Properties predicted by machine learning

Task: estimate the ML-PBEsol with spin–orbit coupling result for rhombohedral Sn$_{4}$As$_{3}$ (R$\bar{3}$m).
Answer: phonon-limited resistivity at 300 K 20.6 μΩ cm

Task: estimate the ML-DFT (r2SCAN) result for hexagonal HfCuAl (P$\bar{6}$2m).
Answer: phonon-limited resistivity at 300 K 44.6 μΩ cm